Machine-learning estimates, not calculations

Q: What does ML-estimated r2SCAN+rVV10 give for La(001) on Ga-ended Ti2GaC(0001) (211 MAX structure) (remark: this method has passed no lab check, and failed one on pairs that react)?
A: The work of separation is 2.42 J/m².

Task: estimate the ML-estimated r2SCAN+rVV10 result for Pt (111) deposited on TaN-terminated ε-Fe2N-structured Ta₂N (11−21) (remark: this method has passed no lab check, and failed one on pairs that react).
Answer: work of separation 5.04 J/m²